A fitted model's guesses for real and hypothetical materials (not calculations).

Calculations on Ti(0001) on Ta-ended Ta2N(0001) (ε-Fe2N structure) with ML-r2SCAN+rVV10 (remark: this method failed a lab check) yield an effective work of adhesion min(W$_{sep}$, 2γ_metal) of 4.84 J/m².

Calculations on the Ru(0001)/LiF(001) interface with ML-r2SCAN+rVV10 (remark: this method failed a lab check) yield an effective work of adhesion min(W$_{sep}$, 2γ_metal) of 0.425 J/m².

With ML-r2SCAN+rVV10, we obtain for Ag(001) on Ta-ended TaB2(0001) (aluminium diboride structure) (remark: this method failed a lab check) an effective work of adhesion min(W$_{sep}$, 2γ_metal) of 2.61 J/m².

With ML-r2SCAN+rVV10, we obtain for the Mg(0001)/CaWO$_4$(001) interface (remark: this method failed a lab check) an effective work of adhesion min(W$_{sep}$, 2γ_metal) of 0.56 J/m².

With ML-r2SCAN+rVV10, we obtain for Pb(111) on IrO2(100) (rutile structure) (remark: this method failed a lab check) an effective work of adhesion min(W$_{sep}$, 2γ_metal) of 0.98 J/m².

Calculations on the CuZn(110)/TiN(110) interface with ML-r2SCAN+rVV10 (remark: this method failed a lab check) yield an effective work of adhesion min(W$_{sep}$, 2γ_metal) of 2.77 J/m².

Calculations on the Pt(001)/MgO(001) interface with ML-r2SCAN+rVV10 (remark: this method failed a lab check) yield an effective work of adhesion min(W$_{sep}$, 2γ_metal) of 1.08 J/m².

With ML-r2SCAN+rVV10, we obtain for Pb(001) on V-ended V2AlC(0001) (211 MAX structure) (remark: this method failed a lab check) an effective work of adhesion min(W$_{sep}$, 2γ_metal) of 0.93 J/m².

Calculations on Zn(0001) on MgTiO3(0001) (ilmenite structure) with ML-r2SCAN+rVV10 (remark: this method failed a lab check) yield an effective work of adhesion min(W$_{sep}$, 2γ_metal) of 0.68 J/m².

With ML-r2SCAN+rVV10, we obtain for Ta(110) on TaB(111) (CrB structure) (remark: this method failed a lab check) an effective work of adhesion min(W$_{sep}$, 2γ_metal) of 5.2 J/m².

With ML-r2SCAN+rVV10, we obtain for Ni(001) on IrSi(011) (MnP structure) (remark: this method failed a lab check) an effective work of adhesion min(W$_{sep}$, 2γ_metal) of 4.09 J/m².

With ML-r2SCAN+rVV10, we obtain for the Cr(110)/CaF$_2$(110) interface (remark: this method failed a lab check) an effective work of adhesion min(W$_{sep}$, 2γ_metal) of 0.72 J/m².

With ML-r2SCAN+rVV10, we obtain for the Ag(001)/Li-ended LiAlO$_2$(101) interface (remark: this method failed a lab check) an effective work of adhesion min(W$_{sep}$, 2γ_metal) of 0.57 J/m².

With ML-r2SCAN+rVV10, we obtain for Ir(111) on YF3(111) (β-YF3 structure) (remark: this method failed a lab check) an effective work of adhesion min(W$_{sep}$, 2γ_metal) of 0.63 J/m².

Calculations on the Co(0001)/HfGeO$_4$(001) interface with ML-r2SCAN+rVV10 (remark: this method failed a lab check) yield an effective work of adhesion min(W$_{sep}$, 2γ_metal) of 1.29 J/m².

With ML-r2SCAN+rVV10, we obtain for the Na(110)/corundum-type In$_2$O$_3$(0001) interface (remark: this method failed a lab check) an effective work of adhesion min(W$_{sep}$, 2γ_metal) of 0.60 J/m².

Calculations on the Ti(0001)/CaF$_2$(111) interface with ML-r2SCAN+rVV10 (remark: this method failed a lab check) yield an effective work of adhesion min(W$_{sep}$, 2γ_metal) of 0.82 J/m².

With ML-r2SCAN+rVV10, we obtain for the Na(110)/ZnWO$_4$(010) interface (remark: this method failed a lab check) an effective work of adhesion min(W$_{sep}$, 2γ_metal) of 0.52 J/m².

With ML-r2SCAN+rVV10, we obtain for the Pt(111)/diamond-type C(111) interface (remark: this method failed a lab check) an effective work of adhesion min(W$_{sep}$, 2γ_metal) of 1.95 J/m².

Calculations on the Ba(110)/Li$_3$PO$_4$(110) interface with ML-r2SCAN+rVV10 (remark: this method failed a lab check) yield an effective work of adhesion min(W$_{sep}$, 2γ_metal) of 0.441 J/m².

Calculations on the W(110)/ReO$_3$(110) interface with ML-r2SCAN+rVV10 (remark: this method failed a lab check) yield an effective work of adhesion min(W$_{sep}$, 2γ_metal) of 2.58 J/m².

With ML-r2SCAN+rVV10, we obtain for Sb(0001) on MoN(10−10) (δ-MoN structure) (remark: this method failed a lab check) an effective work of adhesion min(W$_{sep}$, 2γ_metal) of 0.57 J/m².

With ML-r2SCAN+rVV10, we obtain for the CuAu(101)/CdF$_2$(110) interface (remark: this method failed a lab check) an effective work of adhesion min(W$_{sep}$, 2γ_metal) of 0.95 J/m².

With ML-r2SCAN+rVV10, we obtain for Ir(001) on YVO4(110) (zircon structure) (remark: this method failed a lab check) an effective work of adhesion min(W$_{sep}$, 2γ_metal) of 1.25 J/m².

With ML-r2SCAN+rVV10, we obtain for Fe(110) on ZnWO4(010) (wolframite structure) (remark: this method failed a lab check) an effective work of adhesion min(W$_{sep}$, 2γ_metal) of 1.44 J/m².

Calculations on the Re(0001)/W$_2$C(101) interface with ML-r2SCAN+rVV10 (remark: this method failed a lab check) yield an effective work of adhesion min(W$_{sep}$, 2γ_metal) of 4.83 J/m².

With ML-r2SCAN+rVV10, we obtain for Cd(0001) on Sb2O3(100) (valentinite structure) (remark: this method failed a lab check) an effective work of adhesion min(W$_{sep}$, 2γ_metal) of 0.310 J/m².

With ML-r2SCAN+rVV10, we obtain for Al(111) on BaF2(111) (fluorite structure) (remark: this method failed a lab check) an effective work of adhesion min(W$_{sep}$, 2γ_metal) of 0.465 J/m².

With ML-r2SCAN+rVV10, we obtain for CoAl(110) on MoN(0001) (δ-MoN structure) (remark: this method failed a lab check) an effective work of adhesion min(W$_{sep}$, 2γ_metal) of 3.44 J/m².

Calculations on Pt3Sn(111) on Hf-ended SrHfO3(101) (orthorhombic perovskite structure) with ML-r2SCAN+rVV10 (remark: this method failed a lab check) yield an effective work of adhesion min(W$_{sep}$, 2γ_metal) of 1.37 J/m².

Calculations on the CuPd(110)/Ti-ended Ti$_2$GaC(0001) interface with ML-r2SCAN+rVV10 (remark: this method failed a lab check) yield an effective work of adhesion min(W$_{sep}$, 2γ_metal) of 3.91 J/m².

With ML-r2SCAN+rVV10, we obtain for the CuPd(110)/TiSi(001) interface (remark: this method failed a lab check) an effective work of adhesion min(W$_{sep}$, 2γ_metal) of 3.55 J/m².